Estimates for ideal, clean interfaces

{"formula": "film of orthorhombic Hf₃AlN(021) on tetragonal Nb₅Si₃(100)", "xc": "ML-estimated r²SCAN+rVV10", "work of separation [J/m²]": 3.95}
{"formula": "film of tetragonal MnAl(001) on orthorhombic Si₂CN₄(100)", "xc": "ML-estimated r²SCAN+rVV10", "remark": "this method failed a lab check: work of separation", "work of separation [J/m²]": 1.93}
{"formula": "film of cubic Nb₃Al₂C(100) on SiO₂(001) (P4₁2₁2)", "xc": "ML-estimated r²SCAN+rVV10", "remark": "this method failed a lab check: work of separation", "work of separation [J/m²]": 2.67}
{"formula": "film of hexagonal Sc₅Si₃(10-10) on orthorhombic Ir₂Si(100)", "xc": "ML-estimated r²SCAN+rVV10", "work of separation [J/m²]": 5.11}
{"formula": "film of monoclinic YTaO₄(010) on rhombohedral Sr₂NI(0001)", "xc": "ML-estimated r²SCAN+rVV10", "work of separation [J/m²]": 0.25}
{"formula": "film of monoclinic Ni₃Sn₄(001) on orthorhombic InOF(101)", "xc": "ML-estimated r²SCAN+rVV10", "remark": "this method failed a lab check: work of separation", "work of separation [J/m²]": 1.02}
{"formula": "film of monoclinic Ni₅Ge₃(100) on trigonal Co₂AlSi₂(11-20)", "xc": "ML-estimated r²SCAN+rVV10", "work of separation [J/m²]": 3.27}
{"formula": "film of tetragonal TiSb₂(101) on tetragonal Nb₃Si₂(100)", "xc": "ML-estimated r²SCAN+rVV10", "work of separation [J/m²]": 2.86}
{"formula": "film of hexagonal AuSn(0001) on hexagonal Cr₂AlC(0001)", "xc": "ML-estimated r²SCAN+rVV10", "work of separation [J/m²]": 3.31}
{"formula": "film of chalcopyrite CaGeN₂(110) on cubic AlAs(110)", "xc": "ML-estimated r²SCAN+rVV10", "work of separation [J/m²]": 1.04}
{"formula": "film of tetragonal Mn₂Au(001) on tetragonal TiSb₂(112)", "xc": "ML-estimated r²SCAN+rVV10", "work of separation [J/m²]": 2.51}
{"formula": "P63/mmc Ti2AlN(0001) on P4/mmm MnIr(112)", "xc": "ML-estimated r²SCAN+rVV10", "work of separation [J/m²]": 4.87}